# Neural-network predictions for materials that may not exist (not calculations)

Si0.55Bi0.26Ba0.13P0.06O0.468N0.868 glass; ML-r2SCAN (remark: a learned potential made the glass); zero-frequency dielectric constant 13
Sn25Sb30Te45 glass; ML-r2SCAN (remark: a learned potential made the glass); zero-frequency dielectric constant 42
Ge62Te29Se9 glass; ML-r2SCAN (remark: a learned potential made the glass); zero-frequency dielectric constant 27
(ZrO2)0.907(Al2O3)0.093 glass; ML-r2SCAN (remark: a learned potential made the glass); zero-frequency dielectric constant 22
As10Sb63Se7S20 glass; ML-r2SCAN (remark: a learned potential made the glass); zero-frequency dielectric constant 37
40.8Nb2O5·40SiO2·19.2Ta2O5 glass; ML-r2SCAN (remark: a learned potential made the glass); zero-frequency dielectric constant 15
73.6SrO·9.9B2O3·8.8HfO2·7.7SiO2 glass; ML-r2SCAN (remark: a learned potential made the glass); zero-frequency dielectric constant 12
56.1ZrO2·25.9La2O3·18Al2O3 glass; ML-r2SCAN (remark: a learned potential made the glass); zero-frequency dielectric constant 21
33.7HfO2·30.4ZnO·27.2MgO·8.7In2O3 glass; ML-r2SCAN (remark: a learned potential made the glass); zero-frequency dielectric constant 15
Ge34Si16Te50 glass; ML-r2SCAN (remark: a learned potential made the glass); zero-frequency dielectric constant 21
(HfO2)0.913(Y2O3)0.087 glass; ML-r2SCAN (remark: a learned potential made the glass); zero-frequency dielectric constant 19
59.7SiO2·35.6GeO2·4.7P2O5 glass; ML-r2SCAN (remark: a learned potential made the glass); zero-frequency dielectric constant 4.5
amorphous Al47Hf33Nb20 oxide; ML-r2SCAN (remark: a learned potential made the glass); zero-frequency dielectric constant 15
Si0.69La0.31O1.021N0.55 glass; ML-r2SCAN (remark: a learned potential made the glass); zero-frequency dielectric constant 12
69.3HfO2·13.6Nb2O5·17WO3 glass; ML-r2SCAN (remark: a learned potential made the glass); zero-frequency dielectric constant 17
Si0.64Zr0.23Al0.13O1.685N0.167 glass; ML-r2SCAN (remark: a learned potential made the glass); zero-frequency dielectric constant 7.3
56.8SiO2·18.3Al2O3·24.9MgO glass; ML-r2SCAN (remark: a learned potential made the glass); zero-frequency dielectric constant 6.3
56.4SiO2·33.1ZrO2·10.5Ta2O5 glass; ML-r2SCAN (remark: a learned potential made the glass); zero-frequency dielectric constant 9
40.8Ga2O3·47.9ZnO·11.3WO3 glass; ML-r2SCAN (remark: a learned potential made the glass); zero-frequency dielectric constant 12
Zr0.7Nb0.16Si0.09Al0.05O1.734N0.214 glass; ML-r2SCAN (remark: a learned potential made the glass); zero-frequency dielectric constant 22
amorphous Cu64Si36 oxide; ML-r2SCAN (remark: a learned potential made the glass); zero-frequency dielectric constant 8
amorphous Al47P37B16 oxide; ML-r2SCAN (remark: a learned potential made the glass); zero-frequency dielectric constant 5.0
Sn26Ge42Te7Se25 glass; ML-r2SCAN (remark: a learned potential made the glass); zero-frequency dielectric constant 32
43.2ZrO2·25.9TiO2·22.7SiO2·8.1La2O3 glass; ML-r2SCAN (remark: a learned potential made the glass); zero-frequency dielectric constant 19
40HfO2·34SiO2·26SrO glass; ML-r2SCAN (remark: a learned potential made the glass); zero-frequency dielectric constant 11
amorphous La60Ti40 oxynitride with 5% N; ML-r2SCAN (remark: a learned potential made the glass); zero-frequency dielectric constant 24
55GeO2·45ZnO glass; ML-r2SCAN (remark: a learned potential made the glass); zero-frequency dielectric constant 10
34.2Al2O3·52.3SnO2·13.4SiO2 glass; ML-r2SCAN (remark: a learned potential made the glass); zero-frequency dielectric constant 11
amorphous Ta70W30 oxide; ML-r2SCAN (remark: a learned potential made the glass); zero-frequency dielectric constant 17
61.1SiO2·27.1B2O3·11.8Al2O3 glass; ML-r2SCAN (remark: a learned potential made the glass); zero-frequency dielectric constant 4.0
Ge36P23Se41 glass; ML-r2SCAN (remark: a learned potential made the glass); zero-frequency dielectric constant 16
26.6Y2O3·38HfO2·35.4ZrO2 glass; ML-r2SCAN (remark: a learned potential made the glass); zero-frequency dielectric constant 21